Predictions of a model fitted to DFT for possibly hypothetical materials

rhombohedral YOF (0001) on a cubic Li₂S (110) substrate, lattice match 2
functional: ML-r2SCAN+rVV10
shortest distance across: 1.9 Å